Machine-learning estimates, not calculations

a GaP(111)B/cubic ZnS(111)B junction was studied in ML-estimated r²SCAN+rVV10, where its work of separation equals 1.3 J/m². Within ML-estimated r²SCAN+rVV10, an AuZn(100)/FeNi3(110) junction is found to have a work of separation of 3.9 J/m². an Y2C3(100)/hexagonal NbN(10-12) junction was studied in ML-estimated r²SCAN+rVV10, where its work of separation equals 3.5 J/m². Within ML-estimated r²SCAN+rVV10, Pm-3m Rb3AuO(100) on P4/nmm SnO(001) is found to have a work of separation of 0.5 J/m². a Th(111)/Sr2GeSe4(010) junction was studied in ML-estimated r²SCAN+rVV10 (remark: this method failed a lab check: work of separation), where its work of separation equals 1.9 J/m². Within ML-estimated r²SCAN+rVV10, Fm-3m Ag(100) on I-42d AgAlTe2(110) (remark: this method failed a lab check: work of separation) is found to have a work of separation of 0.9 J/m². a SiTe2(0001)/Al(110) junction was studied in ML-estimated r²SCAN+rVV10, where its work of separation equals 1 J/m². Within ML-estimated r²SCAN+rVV10, P63/mmc InGaO3(0001) on P3121 BaZnO2(10-10) is found to have a work of separation of 2.4 J/m². Within ML-estimated r²SCAN+rVV10, a NbRu(111)/hexagonal BN(0001) junction (remark: this method failed a lab check: work of separation) is found to have a work of separation of 0.7 J/m². P-3m1 PtSe2(0001) on Fm-3m PbF2(111) was studied in ML-estimated r²SCAN+rVV10 (remark: this method failed a lab check: work of separation), where its work of separation equals 0.3 J/m². Pd(111) on TaN-ended Ta2N(11−21) (ε-Fe2N structure) was studied in ML-estimated r²SCAN+rVV10 (remark: this method has passed no lab check, and failed one on pairs that react), where its work of separation equals 4.6 J/m². Within ML-estimated r²SCAN+rVV10, a HfSi2(021)/Ge(110) junction (remark: this method failed a lab check: work of separation) is found to have a work of separation of 1.8 J/m².